These calculated values have been blurred a little, so none is exact

formula & symmetry & system & theory & remark & result \\
\hline
rutile tin dioxide & #136 & zinc-on-tin substitution neighboring a niobium-on-tin substitution & approximate HSE06 & - & E_bind (Fermi level at the conduction band minimum, positive means attraction) 1.17 eV \\
beta-Ga2O3 & C2/m & C on O's site next to interstitial H & approximate HSE06 & C_O–H_i(+5) may not be converged; the host may rearrange around C_O–H_i(+5) & E_bind (C_O⁴⁺ + Hᵢ⁺ → (C_O–Hᵢ)⁵⁺, positive means attraction) -1.26 eV \\
wurtzite beryllium oxide & - & hydrogen at an interstitial site neighboring a boron-on-beryllium substitution & approximate HSE06 & - & E_bind (Fermi level at the valence band maximum, positive means attraction) -0.59 eV \\
cubic Y2O3 & Ia-3 & Ca on Y's site next to Hf on Y's site & approximate HSE06 & at or just beyond a band edge in HSE06 & ε(2-/-) − Ev 6.23 eV \\
GaN (gallium nitride) & - & fluorine at an interstitial site neighboring a manganese-on-gallium substitution & approximate HSE06 & Mn_Ga–F_i can rearrange into a lower defect & ε(+/2+) − Ev 0.09 eV \\
h-boron nitride & - & oxygen-on-nitrogen substitution neighboring a boron antisite on the nitrogen site & approximate HSE06 & - & acceptor ionization energy (-/0) 4.36 eV \\
monoclinic HfO2 & P21/c & Sc on Hf's site next to Sn on Hf's site & approximate HSE06 & - & acceptor ionization energy (-/0) 0.65 eV \\
α-Al2O3 & R-3c & Ga on Al's site next to a vacancy of Al & approximate HSE06 & Ga_Al–v_Al can rearrange into a lower defect; v_Al can rearrange into a lower defect & E_bind (Ga_Al⁰ + V_Al²⁻ → (Ga_Al–V_Al)²⁻, positive means attraction) 0.65 eV \\
Ge (germanium) & - & oxygen at an interstitial site neighboring hydrogen at an interstitial site & approximate HSE06 & at or just beyond a band edge in HSE06 & ε(-/+) − Ev 0.97 eV \\
anatase TiO2 & I41/amd & N on O's site next to N on O's site & approximate HSE06 & a level of N_O–N_O may be missing & ε(2+/4+) − Ev 2.5 eV \\
wurtzite ZnO & P63mc & Li on Zn's site next to Mg on Zn's site & approximate HSE06 & a level of Li_Zn(0) may be missing; Li_Zn probably holds its hole too weakly here & E_bind (neutral defects, positive means attraction) 0.24 eV \\
monoclinic zirconia & #14 & hydrogen at an interstitial site neighboring a tantalum-on-zirconium substitution & approximate HSE06 & - & E_bind (Ta_Zr⁺ + Hᵢ⁻ → (Ta_Zr–Hᵢ)⁰, positive means attraction) 0.68 eV \\
InP (indium phosphide) & - & interstitial aluminum diffusion, q=+3 & approximate HSE06 & - & energy barrier for three-dimensional migration 1.93 eV \\
MoS2 & P63/mmc & Co migration by the interstitial mechanism, bulk 2H, charge 0, unpaired electrons: 1 & approximate r2SCAN & - & Em in the (0 0 1) plane 0.47 eV \\
zinc-blende ZnS & #216 & interstitial bromine diffusion, q=-1 & approximate r2SCAN & - & energy barrier for three-dimensional migration 0.49 eV \\
4H-SiC & P63mc & Al on Si's site next to Ge on Si's site & approximate HSE06 & - & E_bind (Al_Si⁰ + Ge_Si⁰ → (Al_Si–Ge_Si)⁰, positive means attraction) -0.33 eV \\